Machine-learning estimates, not calculations

At the surrogate HSE06 level, a complex of In in place of one Zr atom and substitutional Mg on the Zr sublattice in monoclinic ZrO2 shows a defect-pair binding energy for In_Zr(-1) + Mg_Zr(-2) → In_Zr–Mg_Zr(-3) of -0.26 eV.